Predictions of a model fitted to DFT

ML-DFT-r2SCAN gives Ba₂Au₇Bi [P4̄m2] (remark: probably metallic, and in good metals electrons carry most of the heat) a minimum lattice thermal conductivity of 0.303 W/(m K).
ML-DFT-r2SCAN predicts that Au₄Rh₃Zn [Pmmm] (remark: probably metallic, and in good metals electrons carry most of the heat) has a minimum lattice thermal conductivity of 0.663 W/(m K).
ML-DFT-r2SCAN predicts that Y2Pt6Al [P-3m1] (remark: probably metallic, and in good metals electrons carry most of the heat) has a minimum lattice thermal conductivity of 0.625 W/(m K).
ML-DFT-r2SCAN predicts that LaFeRuSi₂ [P2] (remark: probably metallic, and in good metals electrons carry most of the heat) has a minimum lattice thermal conductivity of 0.98 W/(m K).
ML-DFT-r2SCAN predicts that La₂Co₃NiP₄ [R3̄m] (remark: probably metallic, and in good metals electrons carry most of the heat) has a minimum lattice thermal conductivity of 1.14 W/(m K).
ML-DFT-r2SCAN predicts that SnFe₂AsP [I4mm] (remark: probably metallic, and in good metals electrons carry most of the heat) has a minimum lattice thermal conductivity of 0.85 W/(m K).
ML-r2SCAN+rVV10 gives Cs2Sr5ZnAg2Sb2 [P4/nmm] (remark: probably metallic, and in good metals electrons carry most of the heat) a minimum lattice thermal conductivity of 0.285 W/(m K).
ML-DFT-r2SCAN gives Ba₂Pt₆InB [R3̄m] (remark: probably metallic, and in good metals electrons carry most of the heat) a minimum lattice thermal conductivity of 0.491 W/(m K).
ML-r2SCAN+rVV10 gives C2H6N2O [P-1] a minimum lattice thermal conductivity of 1.16 W/(m K).
ML-DFT-r2SCAN gives TiCr [Pmma] (remark: probably metallic, and in good metals electrons carry most of the heat) a minimum lattice thermal conductivity of 1.08 W/(m K).
ML-DFT-r2SCAN gives Ba₂VN₃ [C2/c] a minimum lattice thermal conductivity of 0.786 W/(m K).
ML-r2SCAN+U gives CrErMn2O5 [P4/nmm] a minimum lattice thermal conductivity of 1.21 W/(m K).
ML-r2SCAN+rVV10 gives Y5AuAg4 [I4/m] (remark: probably metallic, and in good metals electrons carry most of the heat) a minimum lattice thermal conductivity of 0.539 W/(m K).
ML-DFT-r2SCAN predicts that ScIr₅P₂ [Immm] (remark: probably metallic, and in good metals electrons carry most of the heat) has a minimum lattice thermal conductivity of 0.93 W/(m K).
ML-DFT-r2SCAN gives TaCo₆Zn₅ [Cmmm] (remark: probably metallic, and in good metals electrons carry most of the heat) a minimum lattice thermal conductivity of 1.12 W/(m K).
ML-DFT-r2SCAN predicts that LaNi₂B₂C (lanthanum nickel borocarbide) [I4/mmm] (remark: probably metallic, and in good metals electrons carry most of the heat) has a minimum lattice thermal conductivity of 1.37 W/(m K).
ML-r2SCAN+rVV10 predicts that NiLiScTe3 [P21/m] (remark: probably metallic, and in good metals electrons carry most of the heat) has a minimum lattice thermal conductivity of 0.441 W/(m K).
ML-DFT-r2SCAN predicts that Ca2Nb2AsO9 [P-31m] has a minimum lattice thermal conductivity of 1.26 W/(m K).
ML-DFT-r2SCAN predicts that Ti₆InP₂ [P6̄2m] (remark: probably metallic, and in good metals electrons carry most of the heat) has a minimum lattice thermal conductivity of 1.18 W/(m K).
ML-DFT-r2SCAN predicts that ScNbGa [Fmmm] (remark: probably metallic, and in good metals electrons carry most of the heat) has a minimum lattice thermal conductivity of 0.92 W/(m K).
ML-DFT-r2SCAN predicts that Ba₂PaIClO₂ [P1] has a minimum lattice thermal conductivity of 0.404 W/(m K).
ML-r2SCAN+rVV10 gives SrAl4Zn2Sb2As4 [Pc] a minimum lattice thermal conductivity of 0.658 W/(m K).
ML-DFT-r2SCAN gives RbWF₆ (rubidium hexafluorotungstate(V)) [R3̄] a minimum lattice thermal conductivity of 0.417 W/(m K).
ML-DFT-r2SCAN predicts that Mo3Co2Au3 [P2/m] (remark: probably metallic, and in good metals electrons carry most of the heat) has a minimum lattice thermal conductivity of 0.757 W/(m K).
ML-DFT-r2SCAN predicts that NaPu(CO₃)₂ [Pmc2₁] has a minimum lattice thermal conductivity of 1.01 W/(m K).
ML-DFT-r2SCAN predicts that CaPdIrO6 [P-31c] has a minimum lattice thermal conductivity of 1.10 W/(m K).
ML-DFT-r2SCAN predicts that Ti4MoCo [Cmmm] (remark: probably metallic, and in good metals electrons carry most of the heat) has a minimum lattice thermal conductivity of 1.09 W/(m K).
ML-DFT-r2SCAN predicts that KRhSb [P4/nmm] (remark: probably metallic, and in good metals electrons carry most of the heat) has a minimum lattice thermal conductivity of 0.365 W/(m K).
ML-DFT-r2SCAN predicts that Sr₂AgCuS₂F₂ [P4̄m2] has a minimum lattice thermal conductivity of 0.777 W/(m K).
ML-r2SCAN+rVV10 gives Ba₂PdAl [R3m] (remark: probably metallic, and in good metals electrons carry most of the heat) a minimum lattice thermal conductivity of 0.207 W/(m K).
ML-DFT-r2SCAN gives Sr8AuIn2 [C2/m] (remark: probably metallic, and in good metals electrons carry most of the heat) a minimum lattice thermal conductivity of 0.292 W/(m K).
ML-DFT-r2SCAN predicts that Ba2Ru3O8 [C2/m] has a minimum lattice thermal conductivity of 0.87 W/(m K).